Properties predicted by machine learning for materials that may not exist (not calculations).

an ML model of the study of a defect (r2SCAN, against HSE06's band edges) run on Cu3In2GaSe6 (#5), point defect Bi(Cu) (remark: further charges may be stable) finished: defect's formation energy in mid-gap, under the growth that favours it = 1.5 eV
ML-r2SCAN with HSE06 band edges run on TmMoO4F (C2/m), Cl on O's site, in the growth that favours it most (remark: further charges may be stable) finished: formation energy with Fermi level in mid gap = 1.0 eV
an ML model of the study of a defect (r2SCAN, against HSE06's band edges) run on LiAl3As2Te2 (#115), point defect Co(Te) (remark: further charges may be stable) finished: defect's formation energy in mid-gap, under the growth that favours it = 2.4 eV
an ML model of the study of a defect (r2SCAN+rVV10, against HSE06's band edges) run on KMg2PTe (#12), point defect H(i) (remark: further charges may be stable) finished: defect's formation energy in mid-gap, under the growth that favours it = 1.4 eV
ML-r2SCAN with HSE06 band edges run on ordered Ba0.25Sr0.75F2 (#221), point defect Li(Sr), in the growth that favours it most (remark: further charges may be stable) finished: formation energy with Fermi level in mid gap = -0.3 eV
ML-r2SCAN+rVV10 with HSE06 band edges run on ZnTl2TeS3 (#146), point defect V(Zn), in the growth that favours it most (remark: further charges may be stable) finished: formation energy with Fermi level in mid gap = 1.0 eV
ML-r2SCAN with HSE06 band edges run on Pa3Rh3Sb4 (#220), point defect O(Sb), in the growth that favours it most (remark: further charges may be stable) finished: formation energy with Fermi level in mid gap = 3.4 eV
ML-r2SCAN+rVV10 with HSE06 band edges run on ordered CdSe0.75S0.25 (#31), point defect Se(i), in the growth that favours it most (remark: further charges may be stable) finished: formation energy with Fermi level in mid gap = 1.4 eV
ML-r2SCAN with HSE06 band edges run on manganese orthostannate (#15), point defect Mn(i), in the growth that favours it most (remark: further charges may be stable) finished: formation energy with Fermi level in mid gap = 1.3 eV
ML-r2SCAN with HSE06 band edges run on SrCu2O2 (#141), point defect Mg(Cu), in the growth that favours it most (remark: further charges may be stable) finished: formation energy with Fermi level in mid gap = 2.5 eV
an ML model of the study of a defect (r2SCAN+rVV10, against HSE06's band edges) run on Ga4Sb3P (I-42m), interstitial H (remark: further charges may be stable) finished: defect's formation energy in mid-gap, under the growth that favours it = 1.9 eV
ML-r2SCAN with HSE06 band edges run on phosphorus(V) oxide (#9), point defect Ge(P), in the growth that favours it most (remark: further charges may be stable) finished: formation energy with Fermi level in mid gap = 0.8 eV
ML-r2SCAN with HSE06 band edges run on calcium orthosilicate (#14), point defect La(Ca), in the growth that favours it most (remark: further charges may be stable) finished: formation energy with Fermi level in mid gap = -0.6 eV
ML-r2SCAN+rVV10 with HSE06 band edges run on In2S3 (Pnma), Te on S's site, in the growth that favours it most (remark: further charges may be stable) finished: formation energy with Fermi level in mid gap = 0.3 eV
ML-r2SCAN with HSE06 band edges run on CdInSbTe (#24), point defect In(Cd), in the growth that favours it most (remark: further charges may be stable) finished: formation energy with Fermi level in mid gap = -0.1 eV
ML-r2SCAN with HSE06 band edges run on MgCuP (#62), point defect O(P), in the growth that favours it most (remark: further charges may be stable) finished: formation energy with Fermi level in mid gap = 3.1 eV